{"formula": "Ti2Rh2Pt2ZnAl", "sg": "P-4m2", "xc": "ML-r2SCAN meta-GGA", "(ρλ)_max (worst transport axis) [×10⁻¹⁶ Ω m²]": 15.4}
{"formula": "Ni2Ta9Se6", "sg": "P-62m", "xc": "ML-r2SCAN meta-GGA", "(ρλ)_max (worst transport axis) [×10⁻¹⁶ Ω m²]": 130}
{"formula": "CuAu3Zn12", "sg": "P4/mmm", "xc": "ML-r2SCAN meta-GGA", "(ρλ)_max (worst transport axis) [×10⁻¹⁶ Ω m²]": 9.9}
{"formula": "Ta2Ir3In2", "sg": "C2/m", "xc": "ML-r2SCAN meta-GGA", "(ρλ)_max (worst transport axis) [×10⁻¹⁶ Ω m²]": 35.6}
{"formula": "AuZnAl14", "sg": "Amm2", "xc": "ML-r2SCAN meta-GGA", "(ρλ)_max (worst transport axis) [×10⁻¹⁶ Ω m²]": 9.7}
{"formula": "Ti10Nb15Ir6Ru4", "sg": "P4/m", "xc": "ML-r2SCAN meta-GGA", "(ρλ)_max (worst transport axis) [×10⁻¹⁶ Ω m²]": 26.2}
{"formula": "IrPt2Al4", "sg": "R-3m", "xc": "ML-r2SCAN meta-GGA", "(ρλ)_max (worst transport axis) [×10⁻¹⁶ Ω m²]": 32.4}
{"formula": "Pd5Ga4", "sg": "C2/m", "xc": "ML-r2SCAN meta-GGA", "(ρλ)_max (worst transport axis) [×10⁻¹⁶ Ω m²]": 19.3}